Rough figures, taken from calculations and perturbed at random.

For a system consisting of LaYO3(100) [Pnma]/Y3Al5O12(110) [Ia-3d], the approximate r2SCAN+rVV10 with HSE06 band edges CBO (LaYO3 − Y3Al5O12) is about 0.53 eV.
The approximate r2SCAN+rVV10 with HSE06 band edges data give the CBO (Ba3MgNb2O9 − Cu2ZnGeTe4) for Ba3MgNb2O9(10-12) [P-3m1]/Cu2ZnGeTe4(100) [I-4] as 0.84 eV.
For the CBO (KGa3 − Ag2BaS2) of I-4m2 KGa3(110) on P-3m1 Ag2BaS2(0001), approximate r2SCAN+rVV10 with HSE06 band edges yields -0.30 eV.
With exchange and correlation described by approximate r2SCAN+rVV10 with HSE06 band edges, the CBO (NbRuSb − KSmS2) for NbRuSb(110) [F-43m]/KSmS2(10-14) [R-3m] (remark: 4f levels left out) is 0.34 eV.
Turning to GdNbO4(110) [C2/c]/AlGaN2(010) [Pmc21] [wurtzite (10-10)] (remark: 4f levels left out), the approximate r2SCAN+rVV10 with HSE06 band edges CBO (GdNbO4 − AlGaN2) amounts to about -0.38 eV.
Approximate r2SCAN+rVV10 with HSE06 band edges puts the CBO (MgMoN2 − Zr3GeO8) for MgMoN2(0001) [P63/mmc]/Zr3GeO8(101) [I-42m] at 0.08 eV.
Note on GaN(10-10) [P63mc]/CdO(100) [Fm-3m]: CBO (GaN − CdO) with approximate r2SCAN+rVV10 with HSE06 band edges is about 3.26 eV.
Modelling Y2S3(10-1) [P21/m]/CdTe(110) [F-43m] with approximate r2SCAN+rVV10 with HSE06 band edges, one finds that the CBO (Y2S3 − CdTe) is about -0.2 eV.
If approximate r2SCAN+rVV10 with HSE06 band edges is used for MnS(100) [Fm-3m]/LaN(100) [Fm-3m], the resulting CBO (MnS − LaN) is about 2.54 eV.
Note that the approximate r2SCAN+rVV10 with HSE06 band edges CBO (InGaO3 − LaYO3) for InGaO3(0001) [P63/mmc]/LaYO3(110) [Pnma] is -4.33 eV.
[approximate r2SCAN+rVV10 with HSE06 band edges] The CBO (Sr2ZnN2 − InGa3N4) for Sr2ZnN2(001) [I4/mmm]/InGa3N4(010) [Cm] [wurtzite (11-20)] is -1.0 eV.
For Cs2PtCl6(111) [Fm-3m]/InSe(0001) [P63/mmc], approximate r2SCAN+rVV10 with HSE06 band edges gives the CBO (Cs2PtCl6 − InSe) as 0.42 eV.
Estimated CBO (MgB7 − SiC) for MgB7(011) [Imma]/SiC(110) [F-43m] (approximate r2SCAN+rVV10 with HSE06 band edges): 1.4 eV.
